| Formula | Theory | Remark | Predicted optical gap E_opt from Tauc extrapolation [eV] |
|---|---|---|---|
| melt-quenched amorphous SiMgON (21.6 at.% Si, 18.4 at.% Mg, 56.3 at.% O and 3.6 at.% N) | ML-r2SCAN with HSE06's shift | a learned potential made the glass; this method failed a lab check | 5.72 |
| melt-quenched amorphous germanium hafnium lanthanum titanium oxide (Hf/(Ge+Hf+La+Ti) = 0.23, La/(Ge+Hf+La+Ti) = 0.21, Ti/(Ge+Hf+La+Ti) = 0.13) | ML-r2SCAN with HSE06's shift | a learned potential made the glass; this method failed a lab check | 4.65 |
| melt-quenched amorphous ZnAlON (31.5 at.% Zn, 18.5 at.% Al, 31.5 at.% O and 18.5 at.% N) | ML-r2SCAN with HSE06's shift | a learned potential made the glass; this method failed a lab check | 2.64 |
| a-Ag-Zr (26 at.% Zr, balance Ag) | ML-r2SCAN with HSE06's shift | a learned potential made the glass; this method failed a lab check | 2.39 |
| melt-quenched amorphous Se-Y (42 at.% Y, balance Se) | ML-r2SCAN with HSE06's shift | a learned potential made the glass; this method failed a lab check | 2.71 |
| amorphous Ge14Te79Se7 | ML-r2SCAN with HSE06's shift | a learned potential made the glass; this method failed a lab check | 0.63 |
| melt-quenched amorphous Sc-Y-O (cation ratio Sc:Y = 62:38) | ML-r2SCAN with HSE06's shift | a learned potential made the glass; this method failed a lab check | 5.39 |
| amorphous Si82Zr10Co8 oxynitride with 74% N | ML-r2SCAN with HSE06's shift | a learned potential made the glass; this method failed a lab check | 3.59 |
| melt-quenched amorphous Si-Ti-O (cation ratio Si:Ti = 53:47) | ML-r2SCAN with HSE06's shift | a learned potential made the glass; this method failed a lab check | 4.56 |
| melt-quenched amorphous silicon boron titanium oxide (B/(Si+B+Ti) = 0.39, Ti/(Si+B+Ti) = 0.21) | ML-r2SCAN with HSE06's shift | a learned potential made the glass; this method failed a lab check | 4.88 |
| melt-quenched amorphous tantalum silicon oxide (Si/(Ta+Si) = 0.29) | ML-r2SCAN with HSE06's shift | a learned potential made the glass; this method failed a lab check | 4.88 |
| melt-quenched amorphous hafnium lanthanum aluminum oxide (Hf0.77La0.15Al0.08O1.885) | ML-r2SCAN with HSE06's shift | a learned potential made the glass; this method failed a lab check | 5.55 |
| melt-quenched amorphous silicon yttrium lanthanum oxide (Y/(Si+Y+La) = 0.24, La/(Si+Y+La) = 0.2) | ML-r2SCAN with HSE06's shift | a learned potential made the glass; this method failed a lab check | 6.42 |
| melt-quenched amorphous aluminum barium oxide (Ba/(Al+Ba) = 0.42) | ML-r2SCAN with HSE06's shift | a learned potential made the glass; this method failed a lab check | 5.06 |
| melt-quenched amorphous zirconium hafnium aluminum oxide (Hf/(Zr+Hf+Al) = 0.43, Al/(Zr+Hf+Al) = 0.08) | ML-r2SCAN with HSE06's shift | a learned potential made the glass; this method failed a lab check | 5.23 |
| melt-quenched amorphous SiAlON (29.3 at.% Si, 7.3 at.% Al, 50.7 at.% O and 12.7 at.% N) | ML-r2SCAN with HSE06's shift | a learned potential made the glass; this method failed a lab check | 5.91 |
| melt-quenched amorphous Ge-Te-Se (22 at.% Te and 8 at.% Se, balance Ge) | ML-r2SCAN with HSE06's shift | a learned potential made the glass; this method failed a lab check | 0.36 |
| amorphous Hf67Ti24Al9 oxide | ML-r2SCAN with HSE06's shift | a learned potential made the glass; this method failed a lab check | 4.31 |
| amorphous Ga63Ta37 oxide | ML-r2SCAN with HSE06's shift | a learned potential made the glass; this method failed a lab check | 4.75 |
| amorphous Se57Ge43 oxide | ML-r2SCAN with HSE06's shift | a learned potential made the glass; this method failed a lab check | 4.45 |
| melt-quenched amorphous Sb-As-Ge (17 at.% As and 10 at.% Ge, balance Sb) | ML-r2SCAN with HSE06's shift | a learned potential made the glass; this method failed a lab check | 0.31 |
| amorphous Ta48La29Nb12Co11 oxide | ML-r2SCAN with HSE06's shift | a learned potential made the glass; this method failed a lab check | 4.56 |
| melt-quenched amorphous silicon boron aluminum zirconium oxide (B/(Si+B+Al+Zr) = 0.22, Al/(Si+B+Al+Zr) = 0.08, Zr/(Si+B+Al+Zr) = 0.04) | ML-r2SCAN with HSE06's shift | a learned potential made the glass; this method failed a lab check | 6.37 |
| melt-quenched amorphous yttrium zirconium niobium oxide (Zr/(Y+Zr+Nb) = 0.23, Nb/(Y+Zr+Nb) = 0.1) | ML-r2SCAN with HSE06's shift | a learned potential made the glass; this method failed a lab check | 4.68 |
| melt-quenched amorphous silicon hafnium tantalum lead oxide (Hf/(Si+Hf+Ta+Pb) = 0.28, Ta/(Si+Hf+Ta+Pb) = 0.17, Pb/(Si+Hf+Ta+Pb) = 0.11) | ML-r2SCAN with HSE06's shift | a learned potential made the glass; this method failed a lab check | 5.00 |
| amorphous Hf56Mg25B19 oxide | ML-r2SCAN with HSE06's shift | a learned potential made the glass; this method failed a lab check | 5.71 |
| melt-quenched amorphous niobium zirconium tantalum oxide (Zr/(Nb+Zr+Ta) = 0.19, Ta/(Nb+Zr+Ta) = 0.09) | ML-r2SCAN with HSE06's shift | a learned potential made the glass; this method failed a lab check | 4.22 |
| melt-quenched amorphous Se-La (15 at.% La, balance Se) | ML-r2SCAN with HSE06's shift | a learned potential made the glass; this method failed a lab check | 1.53 |
| amorphous Ga7Se80Te13 | ML-r2SCAN with HSE06's shift | a learned potential made the glass; this method failed a lab check | 1.09 |
| melt-quenched amorphous tin indium tungsten oxide (Sn0.76In0.18W0.06O1.97) | ML-r2SCAN with HSE06's shift | a learned potential made the glass; this method failed a lab check | 2.57 |
| melt-quenched amorphous yttrium hafnium niobium aluminum oxide (Hf/(Y+Hf+Nb+Al) = 0.29, Nb/(Y+Hf+Nb+Al) = 0.23, Al/(Y+Hf+Nb+Al) = 0.19) | ML-r2SCAN with HSE06's shift | a learned potential made the glass; this method failed a lab check | 4.52 |
| amorphous Na92Zr8 oxide | ML-r2SCAN with HSE06's shift | a learned potential made the glass; this method failed a lab check | 3.17 |